Machine-learning estimates, not calculations

Crystal & Method & Remark & Work of separation [J/m²] \\
\hline
tetragonal FePt (101) grown on orthorhombic Pd$_{2}$B (010) & surrogate r²SCAN+rVV10 & - & 3.22 \\
I4/mmm TiAl3(001) on P42/nmc HfO2(100) & surrogate r²SCAN+rVV10 & this method failed a lab check: work of separation & 1.67 \\
Pm-3m FeNi3(100) on Fm-3m YB12(100) & surrogate r²SCAN+rVV10 & - & 4.92 \\
Cd (0001) on a Ta$_{2}$Si (112) substrate & surrogate r²SCAN+rVV10 & this method has passed no lab check, and failed one on pairs that react & 2.06 \\
Pt (111) on a Ta-terminated ε-TaN-structured TaN (0001) substrate & surrogate r²SCAN+rVV10 & this method has passed no lab check, and failed one on pairs that react & 6.45 \\
hexagonal Sr$_{3}$GaN$_{3}$ (0001) grown on fluorite CaF$_{2}$ (111) & surrogate r²SCAN+rVV10 & - & 0.65 \\
tetragonal CuAl$_{2}$ (110) grown on 1T-PtTe$_{2}$ (0001) & surrogate r²SCAN+rVV10 & - & 0.91 \\
fcc Al (111) grown on trigonal BaMg$_{2}$Bi$_{2}$ (0001) & surrogate r²SCAN+rVV10 & this method failed a lab check: work of separation & 0.85 \\
orthorhombic AuSn$_{4}$ (001) grown on monoclinic ZnWO$_{4}$ (110) & surrogate r²SCAN+rVV10 & this method failed a lab check: work of separation & 0.68 \\
orthorhombic FeAl$_{3}$Si$_{2}$ (001) grown on trigonal TiSe$_{2}$ (0001) & surrogate r²SCAN+rVV10 & - & 1.26 \\
cubic HfW$_{2}$ (100) grown on cubic Ge (100) & surrogate r²SCAN+rVV10 & this method failed a lab check: work of separation & 3.77 \\
L12 Ni$_{3}$Si (100) grown on orthorhombic HfSi$_{2}$ (021) & surrogate r²SCAN+rVV10 & - & 4.5 \\
cubic ScPt (110) grown on rhombohedral NaTmS$_{2}$ (10$\bar{1}$4) & surrogate r²SCAN+rVV10 & this method failed a lab check: work of separation & 1.26 \\
P63/mmc Ho(10-10) on P42/mnm TiO2(100) & surrogate r²SCAN+rVV10 & this method failed a lab check: work of separation & 2.83 \\
cubic YB$_{6}$ (110) grown on orthorhombic Sr$_{2}$Ta$_{2}$O$_{7}$ (010) & surrogate r²SCAN+rVV10 & this method failed a lab check: work of separation & 1.89 \\
P4/nmm LaOF(001) on Fm-3m MnO(100) & surrogate r²SCAN+rVV10 & - & 1.13 \\